Values estimated by a neural network (not first-principles results)

[ML-DFT-r2SCAN] amorphous SiO2–HfO2 dielectric stack incorporating a layer of Be–Ti–O with cation fractions of 75% Be and 25% Ti (remark: a learned potential made the glass; this method failed a lab check; the HfO2 is largely crystalline): ΔVT = 0.117 V
[ML-DFT-r2SCAN] crystalline Cu3MoZr4 gate on a-Al2O3 (remark: a learned potential made the glass; this method failed a lab check): effective workfunction Φ_eff = 3.72 eV
[ML-DFT-HSE06] ScAlTiO5 (P21/c), (001) surface, from the bulk band edges: IP = 7.67 eV
[ML-r2SCAN+rVV10] rubidium mercury chloride (Rb2HgCl4) (P21/m): bulk elastic modulus = 15.7 GPa
[ML-r2SCAN+rVV10 with HSE06 band edges] Ni(111)/single-layer antimonene junction (remark: this method failed a lab check): n-type barrier height = 0.89 eV
[ML-r2SCAN+rVV10] amorphous Si0.77Al0.23OxNy (N/(N+O) = 0.52) (remark: a learned potential made the glass): formation energy = -1.94 eV per atom
[ML-r2SCAN+U] copper aluminum chromium sulfide (CuAlCrS6) (P-31m): Drude plasma frequency = 1.93 eV
[ML-DFT-r2SCAN] silver tin antimonide (Ag2SnSb) (C2/m): orientation-averaged linear expansion coefficient α(300 K) = 20.8 ppm/K
[ML-r2SCAN with HSE06 band edges] Mg2Ga3SbO9 (R3), promethium substitutional on magnesium (Pm_Mg), in the growth environment that most promotes this defect (remark: further charges may be stable): defect formation energy E^f for a mid-gap Fermi level = 1.11 eV
[ML-DFT-r2SCAN] K2Zn2Be2Si3O11 (Imma), 300 K: lattice thermal conductivity κ_pure of isotopically pure material = 2.65 W/m·K
[ML-DFT-r2SCAN] ZnAl2SiTe6 (P21/c): ΔHf = -0.39 eV per atom
[ML-DFT-HSE06] titanium rhenium oxide (Ti4Re2O) (Fd-3m): estimated band gap = 0.00 eV